ML-r2SCAN+rVV10 predicts that a (210)-oriented surface of Li₂AgAs (No. 62) has an ionization potential of 4.03 eV.

ML-r2SCAN gives a (113̄)-oriented surface of MgLa₂TiO₆ (No. 14) an ionization potential of 6.11 eV.

ML-HSE06 with spin–orbit coupling predicts that the junction between In₀.₉₃₇₅Ga₀.₀₆₂₅As and Hg₀.₀₆₂₅Cd₀.₉₃₇₅S₀.₈₁₂₅Se₀.₀₆₂₅Te₀.₁₂₅, (001) orientation, at the in-plane lattice constant of In₀.₆₂₅Al₀.₃₇₅As (remark: this method failed a lab check) has a hole barrier from the first layer into the second of 0.92 eV.

ML-HSE06 gives Ge₂RuO₆ (No. 162) a formation energy of -1.40 eV per atom.

ML-r2SCAN with HSE06 band edges gives Pd3Sn on GaSb(110) (remark: this method failed a lab check) an electron barrier of 0.37 eV.

ML-r2SCAN with hybrid band edges gives amorphous Tm2Nd2O5 on 4H-SiC (remark: a learned potential made the glass; this method failed a lab check; 4f levels left out) an electron barrier of -0.24 eV.

ML-r2SCAN with HSE06 band edges gives a N-on-O substitution (NO) in AlTaO₄ (No. 12) (remark: further charges may be stable) a transition level above valence band (0/-1) of 2.37 eV.

ML-r2SCAN gives the (100) surface of Er3Zr2Sn4 (P21/c) a work function of 4.60 eV.